Estimated by a model fitted to DFT

Task: estimate the estimated r²SCAN+rVV10 result for Nb<sub>2</sub>Se(001) deposited on Ge(111) (remark: this method failed a lab check: work of separation).
Answer: work of separation 1.18 J/m²

Q: What does estimated r²SCAN+rVV10 give for Pm-3m NdCd(110) on P63/m Nb3S4(10-10)?
A: The work of separation is 1.91 J/m².

Q: What does estimated r²SCAN+rVV10 give for Ti<sub>3</sub>B<sub>4</sub>(001) deposited on NiSi(111)?
A: The work of separation is 4.19 J/m².

Task: estimate the estimated r²SCAN+rVV10 result for I4/mmm In(101) on R-3m PdCoO2(01-12).
Answer: work of separation 1.58 J/m²